Formula; Symmetry; Case; Method; Remark; Result
AgGe2BO6; C2/c; -; ML-r2SCAN; -; K_0 78 GPa
non-crystalline Si0.81Al0.1B0.09OxNy (N/(N+O) = 0.17); -; -; ML-r²SCAN with HSE06's shift; "a learned potential made the glass; this method failed a lab check"; predicted optical band gap (Tauc) 6.03 eV
ML ZrSe2 in contact with VSe2; -; -; ML-r²SCAN+rVV10 with HSE06 band edges; this method failed a lab check; Φ_Bn 0.36 eV
PrW6Se8; R-3; -; ML-r2SCAN; -; G-modulus 43.9 GPa
Tl impurity in Ag at T = 450 K; -; -; ML-r2SCAN; -; free energy of grain boundary segregation -0.27 eV
Hf4AuIn; P4/mmm; (102) surface; ML-r2SCAN; -; work function φ 4.15 eV
W7Sr4; C2/m; -; ML-r2SCAN; -; predicted E_gap 0.00 eV
(10-1) CdTaTe2 surface; C2/m; -; ML-r2SCAN; -; ΔE_F* (r2SCAN) -0.93 eV
Ca2Be19N14; P1; nitrogen-site vacancy; ML-HSE06; further charges may be stable; (0/+) defect level above the top of the valence band 3.35 eV
(100) Fe2GeO5 surface; C2/c; -; ML-r²SCAN+rVV10; -; ionization energy 6.55 eV
Ba3Ir2B6O16; P-1; (011) surface, from the bulk band edges; ML-HSE06; -; ionization energy 5.70 eV
(321) Tl2HgSnS4 surface; I-42m; -; ML-r²SCAN+rVV10; -; surface energy per unit area 0.38 J/m2
non-crystalline Ge0.77Sc0.23O1.885; -; -; ML-HSE06; a learned potential made the glass; predicted E_gap (incl. tail states) 4.74 eV
Na3LiZn2Sn2Se8; P-4; -; ML-r2SCAN; -; G-modulus 9.7 GPa
Pnma Ca2Ge(011) with a P-3m1 SiTe2(10-10) overlayer; -; -; ML-r²SCAN+rVV10; this method failed a lab check; W_sep 1.59 J/m2
Pd2ZrTe3; P21/m; (101) surface; ML-PBEsol; -; work function φ 4.92 eV